None of the values below was calculated or measured; each is a machine-learned estimate of what the named method would yield. Some random noise has been added.

In the case of an overlayer of Cu3Au(111) on SrO(001) with 13.6 atoms of O per square nanometre at the buried interface (remark: this method failed a lab check: a work of adhesion's change between two substrates), the work of separation from ML-estimated r2SCAN+rVV10 is 1.3 J/m^2.
The relaxed work of separation (cost per unit area of detaching the film, with the impurity on the more favourable face) for an interface holding 2.8 atoms/nm² of N between Bi(0001) and AlN(10-10) (remark: this method failed its lab check), according to ML-estimated r2SCAN+rVV10, is about 1.06 J/m^2.
Question: For Ir(001) bonded to β-gallia-type Al2O3(100) with 0.89 ML of H in between (remark: this method failed a lab check: a work of adhesion's change between two substrates), what is the work of adhesion (energy per area to part the interface into relaxed surfaces, leaving the impurity where the energy is lower) in ML-estimated r2SCAN+rVV10? Answer: about 0.4 J/m^2.
This section concerns the Sn(100)-on-LaOBr(001) interface carrying 1.08 ML of B (remark: not checked against measurements), whose work of separation (relaxed separated slabs minus the joined interface, per unit area, with the impurity on its preferred side) in ML-estimated DFT-r2SCAN is 0.1 J/m^2.
Modelling the Ag(111)/Ta-ended tungsten carbide-type TaN(0001) boundary decorated with N at an areal density of 9.6 nm^-2 (remark: not checked against measurements) with ML-estimated DFT-r2SCAN, one finds that the relaxed separation energy per unit area is 0.8 J/m^2.
Q: What is the ML-estimated r2SCAN+rVV10 relaxed separation energy per unit area for Sn(100)/V-ended SrVO3(001) with 0.38 ML of Cl between film and substrate (remark: this method has passed no lab check, and failed one on pairs that react)? A: 0.7 J/m^2.
Based on ML-estimated r2SCAN+rVV10, the work of adhesion (energy per area to part the interface into relaxed surfaces, leaving the impurity where the energy is lower) for Pd(111) on OsO2(110) with B at 3.3 atoms per nm² between them (remark: this method has passed no lab check, and failed one on pairs that react) is estimated at 2.3 J/m^2.
Q: What is the ML-estimated DFT-r2SCAN interfacial work of separation (both surfaces relaxed, impurity retained by the one that binds it more strongly) for the Rh(001)/PdCoO2(01-12) stack with 5.8e14 atoms/cm² of N between the layers (remark: not checked against measurements)? A: 1.1 J/m^2.
